Surrogate-model predictions

Compound	Symmetry	Case	Functional	Remark	Result
α-quartz SiO2	-	diffusing Pd interstitials carrying total charge +2	ML-r2SCAN	-	kinetic barrier to long-range diffusion 0.51 eV
α-Al2O3	R-3c	Be_i-Fe_i pair	ML-HSE06	shallow levels aren't counted	transition level above valence band (+5/+4) 0.94 eV
bixbyite In2O3	-	Ca on the In sublattice immediately neighbouring the O_i defect	ML-estimated HSE06	shallow levels aren't counted	E(+1/0) − E_VBM 1.24 eV
4H-SiC	-	Be on Si's site next to Zn on C's site	ML-estimated HSE06	shallow levels aren't counted	ε(-1/-2) referenced to the valence band edge 1.95 eV
monoclinic HfO2	-	complex of nitrogen substituting for oxygen and vanadium in an interstitial position	ML-predicted HSE06	shallow levels aren't counted	transition level (8+/7+) below E_c 5.49 eV
zinc-blende GaSb	-	Ca_Ga with a neighbouring V_Ga [-4]	estimated r2SCAN	-	migration energy 2.11 eV
rock-salt MgO	-	Sb_Mg-Ni_i pair	ML-estimated HSE06	-	binding energy (positive if they attract) (Sb_Mg(-1) + Ni_i(0) + 2 e⁻ → Sb_Mg–Ni_i(-3)) 1.03 eV
hexagonal La2O3	P-3m1	nearest-neighbor pair of an extra, interstitial oxygen atom and phosphorus substituting for lanthanum	ML-predicted HSE06	shallow levels aren't counted	transition level above valence band (-4/-5) 5.29 eV
bulk hexagonal BN	-	Lu interstitial carrying total charge +3	ML-predicted HSE06	-	migration barrier 0.81 eV
rutile SnO2	P42/mnm	Mg_Sn-Fe_i pair	ML-estimated HSE06	-	binding energy with the Fermi level at mid-gap 3 eV
TiO2	I41/amd	Co migration by the interstitial mechanism, anatase, charge +2	ML-r2SCAN	-	activation energy for migration 0.8 eV
β-Ga2O3	C2/m	nearest-neighbor pair of a missing Ga atom and C at a Ga site	estimated HSE06	-	charge-neutral pair binding energy 4.13 eV
zinc-blende GaAs	F-43m	W_Ga substitutional defect and As at a site normally held by Ga side by side	ML-estimated HSE06	-	binding energy (attraction positive) for As_Ga(0) + W_Ga(-1) → As_Ga–W_Ga(-1) 0.4 eV
rutile GeO2	-	one Se atom in place of a host O atom next to the Be_Ge substitutional defect	ML-predicted HSE06	shallow levels aren't counted	+4/+2 thermodynamic level below the CBM 3.05 eV
tungstenite (WS2)	P63/mmc	substitutional lanthanum on the tungsten sublattice next to niobium replacing a tungsten atom	estimated HSE06	-	stabilization energy of the pair in La_W(+1) + Nb_W(-1) → La_W–Nb_W(0) 0.67 eV
diamond-cubic Ge	Fd-3m	substitutional Be on the Ge sublattice paired with Zn at a Ge site	ML-HSE06	-	fixed-charge binding energy for Be_Ge(-2) + Zn_Ge(-2) + 2 h⁺ → Be_Ge–Zn_Ge(-2) -0.41 eV
zinc-blende AlAs	-	nearest-neighbor pair of a Si_As substitution and a Nb_Al substitution	ML-predicted HSE06	-	pair binding energy for a Fermi level at the valence band's top 1.06 eV
silicon	-	substitutional Ge on the Si site in the first coordination shell of an extra K atom between lattice sites	ML-estimated HSE06	-	pair binding energy at total charge +1 0.05 eV
SiGe, ordered as zinc blende (the real alloy is random)	-	V_Si vacancy next to an extra, interstitial Be atom	ML-estimated HSE06	shallow levels aren't counted	ε(-1/-2) − E_V 0.89 eV
litharge-type SnO	-	single C atom replacing Sn and Re at a site normally held by Sn on neighbouring sites	ML-estimated HSE06	-	binding energy (positive if they attract) (C_Sn(0) + Re_Sn(+3) → C_Sn–Re_Sn(+3)) 0.63 eV
2H-MoS2	P63/mmc	Hf_Mo-Nb_Mo pair	estimated HSE06	-	Fermi-level-dependent binding energy at the valence band's top -0.04 eV
bixbyite Sc2O3	-	interstitially diffusing Cu in the +1 charge state	ML-r2SCAN	-	hopping barrier for long-range diffusion 0.83 eV
HfZrO4	Pc	V_Zr defect with a vacancy on the Zr sublattice as its nearest neighbour, an ordered alloy	surrogate HSE06	shallow levels aren't counted	energy of the -4/-6 transition above the valence band top 2.48 eV
rhombohedral perovskite LaAlO3	-	K substituting for Al paired with N substituting for O	ML-HSE06	-	fixed-charge binding energy (q = +3) 2.15 eV